Estimated by a model fitted to DFT

1. bcc Mo(110) deposited on orthorhombic ZnSiN₂(120): estimated r2SCAN+rVV10 (remark: this method failed a lab check: work of separation) work of separation 3.3 J/m2